{"compound": "La3Sc3Cu3Pd2Au3", "space_group": "Imm2", "method": "ML-DFT (r2SCAN)", "formation energy [eV per atom]": -0.63}
{"compound": "Cs2MoOF5", "space_group": "I4mm", "method": "ML-r2SCAN+U+rVV10", "formation energy [eV per atom]": -2.87}
{"compound": "ScRh3Ge2", "space_group": "P-3m1", "method": "ML-DFT (r2SCAN)", "formation energy [eV per atom]": -0.75}
{"compound": "Cu3In2Hf3O12", "space_group": "Ia-3d", "method": "ML-r2SCAN+rVV10", "formation energy [eV per atom]": -2.35}
{"compound": "LiRbSn2I5Br", "space_group": "R-3", "method": "ML-r2SCAN+rVV10", "formation energy [eV per atom]": -0.97}
{"compound": "LiAlO2", "space_group": "Fd-3m", "method": "ML-DFT (r2SCAN)", "formation energy [eV per atom]": -2.95}
{"compound": "LiFe33MoClO39", "space_group": "P-31m", "method": "ML-r2SCAN+U", "formation energy [eV per atom]": -1.53}
{"compound": "K2SrCeS4", "space_group": "P2/m", "method": "ML-r2SCAN+rVV10", "formation energy [eV per atom]": -2.01}
{"compound": "Zr4Mn3Fe3Ni2", "space_group": "P63/mmc", "method": "ML-DFT (r2SCAN)", "formation energy [eV per atom]": -0.22}
{"compound": "Sc3TaO7", "space_group": "C2221", "method": "ML-DFT (r2SCAN)", "formation energy [eV per atom]": -3.61}
{"compound": "Zn15CoV16O48", "space_group": "P1", "method": "ML-r2SCAN+U", "formation energy [eV per atom]": -2.12}
{"compound": "Sc2Ru4Al3", "space_group": "P-3m1", "method": "ML-DFT (r2SCAN)", "formation energy [eV per atom]": -0.66}
{"compound": "Ba8PN2", "space_group": "C2/m", "method": "ML-r2SCAN+rVV10", "formation energy [eV per atom]": -0.58}
{"compound": "Rh5NiPt4", "space_group": "Pmmm", "method": "ML-DFT (r2SCAN)", "formation energy [eV per atom]": -0.01}
{"compound": "NiZnSi2", "space_group": "P4/mmm", "method": "ML-DFT (r2SCAN)", "formation energy [eV per atom]": -0.03}
{"compound": "Sr3PN", "space_group": "P21/c", "method": "ML-hybrid DFT (HSE06)", "formation energy [eV per atom]": -0.86}